Machine-learning estimates, not calculations

Task: estimate the ML-predicted r²SCAN+rVV10 result for I4/mmm VNi3(001) on P-31m CdAs2O6(10-12) (remark: this method failed a lab check: work of separation).
Answer: work of separation 3.38 J/m²

Q: What does ML-predicted r²SCAN+rVV10 give for Ti(0001) on V-ended VB2(0001) (aluminium diboride structure) (remark: this method has passed no lab check, and failed one on pairs that react)?
A: The work of separation is 5.02 J/m².

Task: estimate the ML-predicted r²SCAN+rVV10 result for P21/c Ag2SiS3(001) on P42/mnm CoF2(110).
Answer: work of separation 0.46 J/m²

Task: estimate the ML-predicted r²SCAN+rVV10 result for the hexagonal PtSn(10-10)/orthorhombic CuTe(001) interface.
Answer: work of separation 0.49 J/m²

Task: estimate the ML-predicted r²SCAN+rVV10 result for I4/mcm Fe2B(101) on I4/mcm Zr2Si(101).
Answer: work of separation 3.61 J/m²

Task: estimate the ML-predicted r²SCAN+rVV10 result for the β-W(111)/trigonal Li2CeN2(0001) interface (remark: this method failed a lab check: work of separation).
Answer: work of separation 2.79 J/m²

Task: estimate the ML-predicted r²SCAN+rVV10 result for the rhombohedral As(0001)/rock-salt LiF(100) interface (remark: this method failed a lab check: work of separation).
Answer: work of separation 0.2 J/m²

Q: What does ML-predicted r²SCAN+rVV10 give for the fcc Pt(110)/hexagonal Pt2B(0001) interface?
A: The work of separation is 3.69 J/m².

Task: estimate the ML-predicted r²SCAN+rVV10 result for the hexagonal Re(0001)/cubic V3Sb(100) interface.
Answer: work of separation 4.34 J/m²

Q: What does ML-predicted r²SCAN+rVV10 give for the cubic LaPd3(111)/orthorhombic LaYO3(110) interface (remark: this method failed a lab check: work of separation)?
A: The work of separation is 1.72 J/m².

Q: What does ML-predicted r²SCAN+rVV10 give for the tetragonal Nb4O5(100)/half-Heusler HoAuSn(110) interface (remark: this method failed a lab check: work of separation)?
A: The work of separation is 3.23 J/m².

Q: What does ML-predicted r²SCAN+rVV10 give for the cubic TaC(100)/trigonal IrGe4(10-11) interface?
A: The work of separation is 1.87 J/m².